These calculated values have been blurred a little, so none is exact

4H-SiC (P63mc), complex of a vacancy left by a missing Si atom and a single O atom replacing C at nearest-neighbour separation by approximate HSE06 (remark: v_Si can rearrange into a lower defect) → binding energy (positive if they attract) (between neutral defects) 5.42 eV
HfO2, N_i with charge -3, monoclinic by approximate r2SCAN (remark: The r2SCAN search in 96 sites also met a path whose top is at only about 1.3 eV) → energy barrier for diffusion (excluding formation) (within the (1 0 0) plane) 2.19 eV